Approximate values from a learned model for materials that may not exist (not simulated directly):

VF5 (Pnma), (001) surface, from the bulk band edges / ML-r2SCAN+rVV10 / ionization energy: 10.75 eV
NiLaInS3 (Cmcm) / ML-r2SCAN meta-GGA / mean electron effective mass: 1.55 m_e
amorphous Bi35W65 / ML-r2SCAN meta-GGA (remark: a learned potential made the glass; the modulus is about 15% above a fully relaxed glass's) / Young's modulus: 78 GPa
C2/c Y2SiO5(10-1) on F-43m GaAs(100) / ML-r2SCAN+rVV10 with HSE06 band edges / valence offset (film less substrate): -3.99 eV
ordered HgTe0.2S0.8 (0001) (R3m, No. 160) / ML-r2SCAN meta-GGA / surface energy: 0.15 J/m2
Ga3Fe8O16 (Cmc21, No. 36) / ML-r2SCAN+U / predicted band gap: 0.85 eV
AgTlTeBr6 (P312, No. 149) / ML-r2SCAN+rVV10 / shear modulus: 5.7 GPa
ZnTi4Y3C6 (Pc, No. 7), interstitial C (C_i) diffusion, path: the easiest / ML-r2SCAN on a learned potential's paths / migration barrier: 1.04 eV
ordered ZnTe0.75S0.25 (010) (Pmn21, No. 31), from the bulk band edges / ML-r2SCAN+rVV10 / ionization energy: 5.46 eV
BaYSnP3 (Cmcm) / ML-r2SCAN meta-GGA (remark: without LO-TO splitting) / highest zone-center phonon frequency: 335 cm-1
Pd3OsTc3MgLu6Yb2 (I-4, No. 82) / ML-r2SCAN+rVV10 / shear modulus: 39.5 GPa
CuRh2Mg3 (Cmmm, No. 65) / ML-r2SCAN meta-GGA / shear modulus: 58 GPa
ZrSc3O (11-20) (R3m, No. 160) / ML-r2SCAN meta-GGA / adsorption energy of CH3 by r2SCAN: -0.50 eV
MoIr3 in contact with GaAs(001) / ML-r2SCAN with HSE06 band edges (remark: this method failed a lab check) / electron barrier: 0.62 eV
film of Ba(110) on MgO(110) / ML-r2SCAN+rVV10 with HSE06 band edges / electron barrier: 2.16 eV
Cd2Ca (10-12) (P6/mmm, No. 191) / ML-r2SCAN meta-GGA / work function: 3.17 eV